ML-DFT (r2SCAN) gives the (001) surface of Ta3Mo (P4/mmm) an electron work function of 3.84 eV. ML-DFT (r2SCAN) gives the (10-11) surface of Hf2VPdAu4 (P6/mmm) an electron work function of 4.35 eV.